Estimates, from a fitted model

The ML-estimated Young's modulus of Hf0.1Nb0.9C0.87 equals 440 GPa.

The ML-estimated Young's modulus of CuSn2 equals 67 GPa.

The ML-estimated Young's modulus of SnPbO4 equals 269 GPa.

The ML-estimated Young's modulus of AlAgGe equals 90 GPa.